Predictions of a model fitted to DFT for known or invented materials

| formula | symmetry | functional | Abbe value |
|---|---|---|---|
| OF2 | #62 | ML-r²SCAN+rVV10 shifted to the HSE06 gap | 52.7 |
| LiSr2IO6 | Pmma | ML-r²SCAN shifted to the HSE06 gap | 48.7 |
| LaY3Nb4O16 | C222 | ML-r²SCAN shifted to the HSE06 gap | 32.5 |
| ScMn2Al3O12 | #6 | ML-r²SCAN+U shifted to the HSE06 gap | 10.3 |
| K4H4O6Pb | #19 | ML-r²SCAN+rVV10 shifted to the HSE06 gap | 23.1 |
| HfVO4 | #12 | ML-r²SCAN+U shifted to the HSE06 gap | 24.0 |
| Sr2OICl | #67 | ML-r²SCAN+rVV10 shifted to the HSE06 gap | 32.3 |
| Mn3B7O13Br | #219 | ML-r²SCAN+U shifted to the HSE06 gap | 61.8 |
| Ca2MnAl2C3O12(OH) | #11 | ML-r²SCAN+U shifted to the HSE06 gap | 46.2 |
| PdSeO3 | P21/m | ML-r²SCAN+rVV10 shifted to the HSE06 gap | 18.2 |
| Fr3CoF5 | #140 | ML-r²SCAN+U shifted to the HSE06 gap | 67 |
| C13H14O3Se | #2 | ML-r²SCAN+rVV10 shifted to the HSE06 gap | 21.0 |